Surrogate-model predictions

{"formula": "P63/mmc Zn(0001) on Fm-3m NbN(100)", "xc": "ML-r²SCAN+rVV10", "work of separation [J/m²]": 1.25}
{"formula": "K2PdCl4(001) [P4/mmm] deposited on BaBr2(100) [Pnma]", "xc": "ML-r²SCAN+rVV10", "work of separation [J/m²]": 0.19}
{"formula": "Im-3m Nb(110) on Fd-3m YRh2(110)", "xc": "ML-r²SCAN+rVV10", "work of separation [J/m²]": 4.32}
{"formula": "ThRh3(110) [Pm-3m] deposited on PbTiO3(100) [P4mm]", "xc": "ML-r²SCAN+rVV10", "remark": "this method failed a lab check: work of separation", "work of separation [J/m²]": 2.44}
{"formula": "PtTe(0001) [R-3m] deposited on Sn(110) [I4_1/amd]", "xc": "ML-r²SCAN+rVV10", "work of separation [J/m²]": 0.7}
{"formula": "Tb2O2Te(103) [I4/mmm] deposited on Bi2O2Te(103) [I4/mmm]", "xc": "ML-r²SCAN+rVV10", "work of separation [J/m²]": 1.29}
{"formula": "I41/amd Mg2NF(001) on Pm-3m CsBr(110)", "xc": "ML-r²SCAN+rVV10", "work of separation [J/m²]": 0.41}
{"formula": "LaYO3(001) [Pnma] deposited on PbBi2S4(001) [Pnma]", "xc": "ML-r²SCAN+rVV10", "work of separation [J/m²]": 0.77}
{"formula": "Ru(10-10) [P6_3/mmc] deposited on CuSe2(101) [Pnnm]", "xc": "ML-r²SCAN+rVV10", "work of separation [J/m²]": 3.25}
{"formula": "Ag(110) [Fm-3m] deposited on RbN3(100) [I4/mcm]", "xc": "ML-r²SCAN+rVV10", "remark": "this method failed a lab check: work of separation", "work of separation [J/m²]": 0.49}
{"formula": "Fm-3m YH2(110) on Pnma MoGe2(101)", "xc": "ML-r²SCAN+rVV10", "work of separation [J/m²]": 2.22}
{"formula": "BiOI(001) [P4/nmm] deposited on Nd2O2S(0001) [P-3m1]", "xc": "ML-r²SCAN+rVV10", "work of separation [J/m²]": 0.32}
{"formula": "PtSb(10-11) [P6_3/mmc] deposited on TiSe(10-10) [P6_3/mmc]", "xc": "ML-r²SCAN+rVV10", "work of separation [J/m²]": 1.45}
{"formula": "ErMg(111) [Pm-3m] deposited on Tl(0001) [P6_3/mmc]", "xc": "ML-r²SCAN+rVV10", "work of separation [J/m²]": 1.92}
{"formula": "NaCl(110) [Fm-3m] deposited on Na2S(111) [Fm-3m]", "xc": "ML-r²SCAN+rVV10", "work of separation [J/m²]": 0.32}
{"formula": "GeO2(110) [P4_2/mnm] deposited on MgPSe3(0001) [R-3]", "xc": "ML-r²SCAN+rVV10", "work of separation [J/m²]": 0.3}